ML-DFT (r2SCAN) gives ZnGeSe₃ in R3c, #161 an electron effective mass m* of 0.20 mₑ.
ML-r²SCAN+rVV10 gives CsBeUSe₃ in Cmcm, #63 an electron effective mass m* of 0.6 mₑ.
ML-r²SCAN+U gives Dy₃V₃CoO₁₃ in P1, #1 an electron effective mass m* of 6 mₑ.
ML-DFT (r2SCAN) predicts that Ge₉Se₁₆F₄ in P1, #1 has an electron effective mass m* of 0.6 mₑ.
ML-r²SCAN+rVV10 predicts that V₂O₄(SO₄) in Pnma, #62 has an electron effective mass m* of 2.4 mₑ.
ML-DFT (r2SCAN) predicts that Zn₄Cu₃AgP₈O₂₄ in Cmc2₁, #36 has an electron effective mass m* of 0.6 mₑ.
ML-DFT (r2SCAN) predicts that CaB₂Te₂S₂ in C2/m, #12 has an electron effective mass m* of 0.5 mₑ.
ML-DFT (r2SCAN) predicts that La₃AlCrS₇ in P6₃, #173 has an electron effective mass m* of 6 mₑ.